Estimated by a model fitted to DFT

With ML-HSE06, we obtain for a F_O substitution next to Fe at a Hf site in monoclinic HfO2 a Fermi-level-dependent binding energy at the conduction band's bottom of 0.73 eV. Calculations on the B_Mo-Ga_Mo pair in 2H-MoS2 with surrogate HSE06 (remark: shallow levels aren't counted) yield a transition level above valence band (-2/-3) of 0.99 eV. Calculations on the Te_C-Cu_i pair in 4H-SiC with estimated HSE06 yield a binding energy (positive if they attract) (between neutral defects) of 0.84 eV.